Neural-network predictions for real and hypothetical materials (not calculations)

ML-r2SCAN+rVV10 with HSE06 band edges run on Fm-3m ThN(100) on I41/a BaMoO4(001) (remark: this method failed a lab check) finished: n-SBH = 0.56 eV
ML-r2SCAN+rVV10 with HSE06 band edges run on P-6m2 MoP (10-10)/Fm-3m CaO (100) stack (remark: this method failed a lab check) finished: n-SBH = 4.25 eV
ML-r2SCAN+rVV10 with HSE06 band edges run on Pm-3m HoMg (100)/Fm-3m NaBr (100) stack (remark: this method failed a lab check; 4f levels left out) finished: n-SBH = 0.38 eV
ML-r2SCAN+rVV10 with HSE06 band edges run on Pbcn FeAl3Si2 (001)/Pnma BeAl2O4 (100) stack (remark: this method failed a lab check) finished: n-SBH = 3.92 eV
ML-r2SCAN+rVV10 with HSE06 band edges run on Pm-3m ZrRh3(100) on Fm-3m LiF(100) (remark: this method failed a lab check) finished: n-SBH = 4.99 eV
ML-r2SCAN+rVV10 with HSE06 band edges run on Fm-3m Ag (100)/Pnma Sr2Sn (001) stack (remark: this method failed a lab check) finished: n-SBH = 0.39 eV
ML-r2SCAN+rVV10 with HSE06 band edges run on P63/mmc AuSn (0001)/F-43m InAs (110) stack (remark: this method failed a lab check) finished: n-SBH = -0.23 eV
ML-r2SCAN+rVV10 with HSE06 band edges run on Fm-3m CoSi2(110) on F-43m TiCoSb(100) (remark: this method failed a lab check) finished: n-SBH = 0.56 eV
ML-r2SCAN+rVV10 with HSE06 band edges run on P63/mcm Ti5Si3(10-10) on P31c Si3N4(10-10) (remark: this method failed a lab check) finished: n-SBH = 3.58 eV
ML-r2SCAN+rVV10 with HSE06 band edges run on Cmcm Nb2B3 (111)/Fm-3m BaF2 (111) stack (remark: this method failed a lab check) finished: n-SBH = 2.50 eV
ML-r2SCAN+rVV10 with HSE06 band edges run on F-43m NiMnSb (110)/I-42d BaSnAs2 (110) stack (remark: this method failed a lab check) finished: n-SBH = 0.39 eV
ML-r2SCAN+rVV10 with HSE06 band edges run on I4/mmm ZrH2 (101)/I-43d Bi4Ge3O12 (110) stack (remark: this method failed a lab check) finished: n-SBH = 1.60 eV